Neural-network predictions for materials that may not exist (not first-principles results)

monoclinic Ca2VAlO6 [P21/c, no. 14]
functional: ML-r²SCAN+U and HSE06
high-frequency dielectric constant ε∞: 5.00

orthorhombic BaAu3GaS4 [C2221, no. 20]
functional: ML-r²SCAN
electronic part of the relative permittivity at the r²SCAN level: 6.74

Ca6As3PN2O9 [Cm]
functional: ML-r²SCAN
high-frequency dielectric constant ε∞: 3.62

tetragonal Li2Zn5TiS8 [P-4, no. 81]
functional: ML-HSE
high-frequency dielectric constant ε∞: 5.07

orthorhombic ordered Hg0.25Cd0.75S [Pmn21, no. 31]
functional: ML-HSE
high-frequency dielectric constant ε∞: 5.56

triclinic PdOsI2 [P-1, no. 2]
functional: ML-r²SCAN and r²SCAN+rVV10
high-frequency dielectric constant ε∞: 11.9

rhombohedral LuGa(BO3)2 [R-3, no. 148]
functional: ML-r²SCAN
electronic part of the relative permittivity at the r²SCAN level: 3.38

monoclinic Li6Y2Hf3W5N18 [C2/m, no. 12]
functional: ML-r²SCAN
electronic part of the relative permittivity at the r²SCAN level: 6.27

monoclinic CsTa(PO4)2 [C2/m, no. 12]
functional: ML-HSE
high-frequency dielectric constant ε∞: 2.66

monoclinic LaAl3Te6 [Cc, no. 9]
functional: ML-HSE
high-frequency dielectric constant ε∞: 7.15

tetragonal beryllium selenate (BeSeO4) [I-4, no. 82]
functional: ML-r²SCAN
electronic part of the relative permittivity at the r²SCAN level: 2.62

rhombohedral CuCr4VOS7 [R3m, no. 160]
functional: ML-r²SCAN
high-frequency dielectric constant ε∞: 10.9